Estimates, from a fitted model

# ML-estimated lattice thermal conductivity [W/m·K]; ML-estimated formation enthalpy [eV per atom]; ML-estimated incompressibility [GPa]; ML-estimated volume per atom [Å³]; ML-estimated shear modulus [GPa]
GaGd4AsS9 1.18 -1.7 66 21.8 30.8
Ti₀.₉₇Hf₀.₀₃Ni₁.₀₄Sn 8.7 -0.58 130 17.42 66
Ca5Ga2Sb6 1.20 -0.9 44 28.9 25.2
PtGd₂S₄ 2.46 -1.7 80 20.8 38.6
TbScSb₂ 5.7 -1.2 63 27.0 39.4
NbAs₀.₀₆N₀.₉₄O 12.2 -1.9 280 10.85 120
orthorhombic MgAgP [Pnma] 1.67 -0.41 76 17.92 38.8
Ce₀.₉₁Ni₀.₁Fe₃.₉Sb₁₁.₉₇ 1.49 -0.23 90 22.2 58
IrAs2S 17.3 -0.52 140 18.17 68
Sb2Pd0.99Rh0.01 3.75 -0.40 110 22.4 36.5
SrBe₂Sb₂ 7.3 -0.46 54 23.3 32.0
IrSb₂Te 4.04 -0.41 100 25.0 47.9
Nb₅GaP₂ 10.2 -0.78 200 15.89 108
Ag₀.₀₁Sb₂Te₁.₉₂Se₀.₀₈S 0.63 -0.17 38 29.5 18.2
RhPdP₆ 15.4 -0.47 140 16.44 71
Sr2BeSb2 1.67 -0.8 42 30.0 24.6
Ba5In2Sb6 0.72 -1.0 33 36.9 19.1
YCuW₂ 7.9 0.05 150 17.92 61
PrFe₀.₁₈Co₁.₆₂N₂ 6.2 -0.78 150 12.47 73
CdBi₂Se₄ 0.99 -0.41 46 27.9 17.7
GaZn₄Se₈ 3.67 -0.67 50 23.4 23.2
TiNi₂Te₂ 3.48 -0.55 54 19.31 26.4
Ce₀.₈Bi₀.₂Co₁.₈₃As₂ 4.08 -0.70 110 17.07 62
Be₃AlAs₃ 17.6 -0.35 78 16.35 59
cubic OsGe₀.₈Sb₂Te₀.₂ [Im3̄] 2.02 -0.15 120 21.8 59
La₀.₈₉S₄Ga₀.₀₄Sb₁₁.₉₈ 0.66 -0.35 41 28.1 21.1
Eu₀.₉₆Fe₃.₈Os₀.₂Sb₁₁.₉₄ 1.54 -0.21 90 22.6 53
EuCo₁.₉₄Ni₀.₀₆Si₂ 9.1 -0.65 100 15.65 67
TiRuAs 5.8 -0.77 180 14.84 81
Re2As3 7.6 -0.18 180 16.43 105
MnNi1.75Sb0.9As0.1 2.18 -0.30 120 13.90 33.8
Nb₀.₅₁Ti₀.₄₉FeSb 7.2 -0.41 140 17.32 73